Surrogate-model predictions

- C (space group Fd-3m), S_C-N_i pair: ML-predicted DFT-HSE06 (remark: shallow levels aren't counted) E(+/0) - E_VBM 3.53 eV
- argutite (GeO2), As_Ge-Hf_Ge pair: ML-estimated DFT-HSE06 binding energy for neutral defects (energy released on pairing) 0.12 eV
- hexagonal BN, La_B-V_B pair: estimated DFT-HSE06 binding energy for neutral defects (energy released on pairing) 4.34 eV
- 4H-SiC, aluminum dopant on a carbon site next to a vanadium dopant on a silicon site: ML-estimated DFT-HSE06 binding energy for Fermi energy at mid-gap (energy released on pairing) 1.21 eV
- CuAu-type In0.5Ga0.5As, P_In-Zr_Ga pair, atomically ordered alloy: ML-estimated DFT-HSE06 (remark: shallow levels aren't counted) E(2+/+) - E_VBM 0.19 eV
- MgO (space group Fm-3m), arsenic interstitial migration, rock-salt, neutral charge state: ML-DFT-HSE06 migration barrier 0.63 eV
- ZnTe (space group F-43m), interstitial N next to interstitial vanadium (V, which isn't a vacancy): ML-DFT-HSE06 (remark: shallow levels aren't counted) E(+/0) - E_VBM 0.66 eV
- HfZrO4 (space group Pc), Fe on Zr's site next to Y on Zr's site, an ordered alloy: ML-estimated DFT-HSE06 (remark: shallow levels aren't counted) E(0/-) - E_VBM 1.03 eV
- alpha-Al2O3, Be_Al-Ta_Al pair: ML-DFT-HSE06 (remark: shallow levels aren't counted) E(0/-) - E_VBM 6.38 eV
- 2H-WS2, Ga_S-P_S pair: ML-predicted DFT-HSE06 binding energy for (Ga_S–P_S)′ formed from Ga_S^× + P_S′ (energy released on pairing) 0.4 eV
- zinc-blende GaSb (space group F-43m), Ag on Ga's site next to a vacancy of Sb: ML-DFT-HSE06 binding energy for Fermi energy at the valence band edge (energy released on pairing) 1.27 eV
- beta-Ga2O3 (space group C2/m), Ge_Ga-Re_Ga pair: ML-estimated DFT-HSE06 binding energy for (Ge_Ga–Re_Ga)^•• formed from Ge_Ga^• + Re_Ga^• (energy released on pairing) -0.36 eV
- wurtzite AlN (space group P63mc), Cl on N's site next to Hf on Al's site: ML-estimated DFT-HSE06 (remark: shallow levels aren't counted) E(3+/2+) - E_VBM 3.34 eV
- cubic Sc2O3 (space group Ia-3), As on O's site next to Ga on Sc's site: ML-DFT-HSE06 binding energy for neutral defects (energy released on pairing) 1.06 eV
- wurtzite GaN, C_N-Ca_Ga pair: surrogate DFT-HSE06 (remark: shallow levels aren't counted) E(0/-) - E_VBM 0.84 eV
- diamond cubic Si (space group Fd-3m), interstitial F next to interstitial Mn: estimated DFT-HSE06 binding energy for (F_i–Mn_i)^•• formed from F_i^• + Mn_i^• (energy released on pairing) 0.39 eV
- wurtzite ZnO, S_O-Sn_Zn pair: surrogate DFT-HSE06 binding energy for (S_O–Sn_Zn)^•• formed from S_O^× + Sn_Zn^•• (energy released on pairing) -0.03 eV
- fluorite CaF2, Ga_Ca-La_Ca pair: ML-DFT-HSE06 binding energy for neutral defects (energy released on pairing) 2.62 eV
- alpha-quartz SiO2, V_O-Be_i pair: ML-estimated DFT-HSE06 binding energy for Fermi energy at the conduction band edge (energy released on pairing) 1.02 eV
- ceria (CeO2) (space group Fm-3m), Al on Ce's site next to Nb on Ce's site: ML-predicted DFT-HSE06 binding energy for (Al_Ce–Nb_Ce)′ formed from Al_Ce′ + Nb_Ce^× (energy released on pairing) 0.31 eV
- zinc-blende GaAs (space group F-43m), C_As-Mn_Ga pair: ML-estimated DFT-HSE06 binding energy for (C_As–Mn_Ga)′ formed from C_As′ + Mn_Ga^× (energy released on pairing) 0.05 eV
- c-In2O3, Li_In-H_i pair: ML-predicted DFT-HSE06 (remark: shallow levels aren't counted) E(+/0) - E_VBM 0.7 eV
- cubic InP (space group F-43m), Ca_In-Mn_i pair: ML-DFT-HSE06 (remark: shallow levels aren't counted) E(+/0) - E_VBM 0.86 eV
- monoclinic ZrO2 (space group P21/c), vacancy of Zr next to interstitial F: surrogate DFT-HSE06 (remark: shallow levels aren't counted) E(-/3-) - E_VBM 2.12 eV
- MoS2 (space group P63/mmc), platinum interstitial migration, bulk 2H, 2+ charge state: ML-DFT-r2SCAN migration barrier 1.08 eV
- hafnon (HfSiO4), Ge_Hf-Mg_Si pair: estimated DFT-HSE06 (remark: shallow levels aren't counted) E_CBM - E(2+/+) 7.2 eV
- HfO2 (space group P21/c), iodine interstitial migration, monoclinic, 1- charge state: ML-predicted DFT-r2SCAN migration barrier 1.73 eV
- zinc-blende BAs, N_As-N_i pair: ML-DFT-HSE06 (remark: shallow levels aren't counted) E_CBM - E(+/0) 1.48 eV
- zinc-blende AlAs, Mg_Al-Na_Al pair: surrogate DFT-HSE06 binding energy for neutral defects (energy released on pairing) 0.29 eV
- wurtzite BeO (space group P63mc), As on O's site next to Ca on Be's site: estimated DFT-HSE06 binding energy for (As_O–Ca_Be)^•• formed from As_O^•• + Ca_Be^× (energy released on pairing) 1.42 eV
- C-type Y2O3, Ge_Y-Li_Y pair: ML-predicted DFT-HSE06 binding energy for (Ge_Y–Li_Y)^•• formed from Ge_Y^• + Li_Y^• (energy released on pairing) 0.81 eV
- Cu2O (space group Pn-3m), N migration by the interstitial mechanism, cuprite, charge 0: ML-estimated DFT-r2SCAN migration barrier 0.93 eV